Values estimated by a neural network for materials that may not exist

ML-r²SCAN+SOC run on C14H17NO2S3 [P-1] finished: r2SCAN+SOC band gap = 2.46 eV
ML-r²SCAN+SOC run on CuGe3S8F48 [C2/m] finished: r2SCAN+SOC band gap = 1.42 eV
ML-r²SCAN+SOC run on Br2 Cl2 O1 Ta1 Tl1 [C2] finished: r2SCAN+SOC band gap = 2.01 eV
ML-r²SCAN+SOC run on Ba1 F4 Tl2 [I4/mmm] finished: r2SCAN+SOC band gap = 3.66 eV
ML-r²SCAN+SOC run on Cs2 Ge1 Li2 S4 [P-1] finished: r2SCAN+SOC band gap = 3.15 eV
ML-r²SCAN+SOC run on C1 O2 Si2 [R3m] finished: r2SCAN+SOC band gap = 3.94 eV
ML-r²SCAN+SOC run on Ba2 Te4 Zr1 [Pbam] finished: r2SCAN+SOC band gap = 0.36 eV
ML-r²SCAN+SOC run on Cd1 Cl1 Sb1 Se2 [Pnma] finished: r2SCAN+SOC band gap = 1.60 eV
ML-r²SCAN+SOC run on As1 Ca2 H2 Hg2 P1 [P-1] finished: r2SCAN+SOC band gap = 0.85 eV
ML-r²SCAN+SOC run on Dy6 O24 Se1 Tb6 Te1 [P-1] (remark: 4f levels left out) finished: r2SCAN+SOC band gap = 2.70 eV
ML-r²SCAN+SOC run on K4CdCl6 (potassium hexachlorocadmate) [P1] finished: r2SCAN+SOC band gap = 4.68 eV
ML-r²SCAN+SOC run on Li5 O5 Ru1 [C2/c] finished: r2SCAN+SOC band gap = 1.50 eV
ML-r²SCAN+SOC run on C1 F5 Lu1 O3 Sr2 [P2_1/c] finished: r2SCAN+SOC band gap = 6.16 eV
ML-r²SCAN+SOC run on O3 Sb1 Se3 Y3 [Cmcm] finished: r2SCAN+SOC band gap = 1.14 eV
ML-r²SCAN+SOC run on Br2 Cd1 Cl2 Cs2 [I4/mmm] finished: r2SCAN+SOC band gap = 3.35 eV
ML-r²SCAN+SOC run on Cd1 F4 In2 [I4/mmm] finished: r2SCAN+SOC band gap = 1.67 eV